A fitted model's guesses for real and hypothetical materials (not simulated directly)

LaSc(AsO4)2 (P-3m1) | ML-r2SCAN | average electron effective mass 1.09 m_e
TaBe2Zn6B13O30 (Pm) | ML-r2SCAN | average electron effective mass 1.21 m_e
KMgUCl6 (P-31c) | ML-r2SCAN+U | average electron effective mass 12.5 m_e
BaSrS2 (P4/mmm) | ML-r2SCAN+rVV10 | average electron effective mass 0.43 m_e
Na8AcLa7Y16Te48 (P-1) | ML-r2SCAN+rVV10 | average electron effective mass 0.86 m_e
C10H19N2O5P (P-1) | ML-r2SCAN+rVV10 | average electron effective mass 8.9 m_e
MgNiSb2O7 (P-1) | ML-r2SCAN+U | average electron effective mass 0.33 m_e
Li6CdCl8 (Fm-3m) | ML-r2SCAN+rVV10 | average electron effective mass 0.61 m_e
Ag2SnCl6 (P4_2/mnm) | ML-r2SCAN | average electron effective mass 0.44 m_e
Sr2O3S (Pm) | ML-r2SCAN+rVV10 | average electron effective mass 0.75 m_e
Fr2IrAuO4 (Amm2) | ML-r2SCAN | average electron effective mass 8.1 m_e
Bi(TeO3)F (Pca2_1) | ML-r2SCAN | average electron effective mass 1.15 m_e
Ba3Ti2Mn6CrO17 (C2/m) | ML-r2SCAN+U | average electron effective mass 3.1 m_e
C6Li9NO7S (P-1) | ML-r2SCAN+rVV10 | average electron effective mass 5.6 m_e
Ba5SiGe3Te2S11 (P2_1/m) | ML-r2SCAN+rVV10 | average electron effective mass 0.82 m_e
Er5Mo2O12 (Cm) | ML-r2SCAN+U | average electron effective mass 4.7 m_e
TlLi(NH2)2 (P6222) | ML-r2SCAN | average electron effective mass 0.51 m_e
Sn2(PO4)Cl (P21) | ML-r2SCAN+rVV10 | average electron effective mass 0.89 m_e
UCl3·6H2O (P2/c) | ML-r2SCAN+rVV10 | average electron effective mass 0.52 m_e
NaInSe2 (R-3m) | ML-r2SCAN+rVV10 | average electron effective mass 0.34 m_e
YLiTeSe (Cmm2) | ML-r2SCAN+rVV10 | average electron effective mass 0.52 m_e
Tl3Ga2Au11S10 (C2/m) | ML-HSE06+SOC | average electron effective mass 0.44 m_e
AcMoO4 (I4_1/a) | ML-r2SCAN+U | average electron effective mass 3.9 m_e
C2H6ClCuN7 (P2_1/c) | ML-r2SCAN+rVV10 | average electron effective mass 19.1 m_e